hexagonal HoSc6Ge6 (#191) datasheet
ML-estimated in-plane lattice constant (typ.): 7.03 Å
Ca4Ga6S13 datasheet
ML-estimated static dielectric constant ε_s (typ.): 10.6
RbTb9Cd4S0.05Se17.95 datasheet
ML-estimated band gap (typ.): 1.8 electronvolts
cubic C0.95N0.05 [#227] datasheet
ML-estimated static dielectric constant ε_s (typ.): 2.23
B2CLuMn2 datasheet
ML-estimated Debye temperature (typ.): 391 K
Ba3In2(VO4)4 datasheet
ML-estimated band gap (typ.): 2.7 electronvolts
Li6Nd2Ga3B9Sb16 datasheet
ML-estimated band gap (typ.): 0.47 electronvolts
B2RuPMo4 datasheet
ML-estimated shear wave velocity (typ.): 3.51 km/s